Learned estimates of DFT results for real and hypothetical materials (not simulated directly).

Within ML-r2SCAN and HSE06, PuSrO4 (C2/m, no. 12) is found to have a reflectance below the gap of 0.17.